Compound	Space group	System	Method	Surface energy [J/m^2]
Al1 Na1 Nb2 O7	P2_1/c, #14	(0 0 1) slab	ML-r2SCAN+U	1.0
Ni1 Ti3	Fm-3m, #225	(3 3 1) slab	ML-r²SCAN	2.0
Hf1 Pt6 Rh2	P-31m, #162	(10-11) slab	ML-r²SCAN	2.1
Ge1 Ru2 Y2	C2/c, #15	(1 1 -1) slab	ML-r²SCAN	1.4
Cu1 La1 O2	Pnma, #62	(0 1 1) slab	ML-r²SCAN	0.7
Ge1 O1 Ti3	Pm-3m, #221	(2 1 1) slab	ML-r2SCAN+rVV10	1.7
Ge2 Pt3 Sr1	P6/mmm, #191	(0001) slab	ML-r²SCAN	0.9
Mg3 Sn1 V1	Pm-3m, #221	(1 1 0) slab	ML-PBEsol	0.9